Surrogate-model predictions

With ML-estimated HSE06, we obtain for Fe on the Ga site next to a V_P vacancy in zinc-blende GaP (remark: shallow levels aren't counted) a +2/0 charge-state transition energy above the VBM of 0.4 eV. Calculations on Ge on C's site next to Na on C's site in 4H-SiC with surrogate HSE06 yield an energy gain upon Ge_C(0) + Na_C(+2) → Ge_C–Na_C(+2) of 0.67 eV. With ML-estimated HSE06, we obtain for the nearest-neighbour configuration of the C_O substitutional defect and the Ni_Sr substitutional defect in tetragonal SrTiO3 (I4/mcm) (remark: shallow levels aren't counted) a ε(-3/-4) measured down from the conduction band edge of 0.1 eV. Calculations on the Se-on-Te substitution as a nearest neighbour of Ga occupying one Zn site in zinc-blende ZnTe with estimated HSE06 yield a binding energy (positive if they attract) (Ga_Zn(-1) + Se_Te(0) → Ga_Zn–Se_Te(-1)) of 0.32 eV. With estimated HSE06, we obtain for the Si monovacancy as a nearest neighbour of S on the O sublattice in hafnon, HfSiO4 a pair binding energy at total charge +3 of 8.28 eV. With surrogate HSE06, we obtain for the interstitial As atom [+3] in rutile TiO2 a migration barrier of 1.25 eV. Calculations on Ga-site Na with an adjacent Ga vacancy in charge state -5 in GaN (P63mc) (wurtzite) with surrogate HSE06 yield an activation energy for migration of 2.27 eV. With surrogate HSE06, we obtain for Be substituting for Si paired with substitutional Be on the Si site at nearest-neighbour distance in β-Si3N4 a reaction energy gain for Be_Si(-1) + Be_Si(0) → Be_Si–Be_Si(-1) of 0.89 eV. With ML-HSE06, we obtain for Fe migration by the vacancy mechanism in AlN (P63mc) (wurtzite, on Al's site, paired with a vacancy of Al, charge -1) an energy barrier for diffusion (excluding formation) of 2.89 eV. Calculations on the C_O-V_O complex in rock-salt MgO with surrogate HSE06 (remark: shallow levels aren't counted) yield a distance of the +2/+1 level below the conduction band of 4.13 eV. Calculations on Fe at an Al site next to a Si atom occupying an Al site in α-Al2O3 (R-3c) with ML-estimated HSE06 (remark: shallow levels aren't counted) yield a location of ε(+2/+1) above the valence band edge of 0.69 eV. With surrogate HSE06, we obtain for tin on the germanium site paired with an extra, interstitial nitrogen atom in diamond-cubic Ge (Fd-3m) (remark: shallow levels aren't counted) a 0/-1 ionization level above the VBM of 0.67 eV. Calculations on the Zn_Zr substitutional defect as a nearest neighbour of the Cl_O substitutional defect in monoclinic ZrO2 with estimated HSE06 yield an energy lowering upon pairing, Cl_O(+3) + Zn_Zr(0) → Cl_O–Zn_Zr(+3) of 1.94 eV. With ML-predicted r2SCAN, we obtain for substitutional Mg on the Ta sublattice diffusing with a Ta vacancy in Ta (bcc) a migration barrier of 0.82 eV. Calculations on the 1NN complex of the Mg_Si substitutional defect with Bi at a site normally held by Si in c-Si with ML-HSE06 yield a binding energy, neutral complex from neutral partners of 1.76 eV. Calculations on the 1NN complex of one Ti atom in place of a host Ga atom with one Ti atom in place of a host Ga atom in β-Ga2O3 with estimated HSE06 yield a binding energy associated with Ti_Ga(0) + Ti_Ga(0) → Ti_Ga–Ti_Ga(0) of 0 eV.